About these data: all values are estimated by a machine-learned model of the named method and are neither calculated nor measured. Some random noise has been added.

The ML-predicted HSE06 prediction for the binding energy E_b for neutral defects (isolated defects minus complex) of an antimony–niobium defect pair (Sb_O–Nb_Zn) in B4 ZnO is 2.37 eV.
Method: ML-predicted HSE06; property: binding energy (positive if they attract) (between neutral defects); structure: a pair made of a substitutional barium impurity and interstitial fluorine in Ge; value: about 1.37 eV.
Modelling the Ti_i defect at the boundary between Si (100) and a film of Ti3Sb (remark: an idealized interface) with ML-predicted r2SCAN, one finds that the dopant segregation energy (best interface site relative to the semiconductor interior, negative if the interface is preferred) is -2.0 eV.
Entry for the first-neighbour pair formed by the palladium adatom and antimony on the Mo sublattice in single-layer MoTe2: ML-predicted HSE06 pairing energy (isolated neutral defects minus neutral pair, positive if bound) = about 2.2 eV.
With exchange and correlation described by ML-predicted r2SCAN+rVV10, the interfacial work of separation for Ag (111)/Ti2N (101) (anti-rutile type) with 9.7 nitrogen atoms per square nanometre between film and substrate (remark: this method has passed no lab check, and failed one on pairs that react) is about 1.6 J/m2.
Note on a vacancy whose nearest neighbours include one S and one Sn in diamond-cubic germanium (Fd-3m): total neutral-cluster binding energy with ML-predicted HSE06 is 2.7 eV.
For Pt on Ge's site next to S on Ge's site in diamond-cubic Ge (Fd-3m), ML-predicted HSE06 gives the binding energy (positive if they attract) (between neutral defects) as about 1.9 eV.
Note that the ML-predicted r2SCAN dopant segregation energy (positive if the dopant prefers the semiconductor interior to every interface site) for substitutional selenium on the Si site at the junction of Ca (fcc) and SiGe (100) (remark: an idealized interface) is -2.5 eV.
The table lists the ML-predicted r2SCAN relaxed adhesion energy (work per area to split the interface, minimized over which surface keeps the impurity) for the Cr (110)/N-terminated TaN (11-21) (ε-TaN structure) boundary decorated with 5.7e14 atoms/cm² of silicon (remark: not checked against measurements) as about 2.4 J/m2.
According to ML-predicted HSE06, the binding energy of the complex for neutral defects (positive means attraction) for a lithium–lithium defect pair (Li(i)–Li(Si)) in zircon (ZrSiO4) equals 6.2 eV.
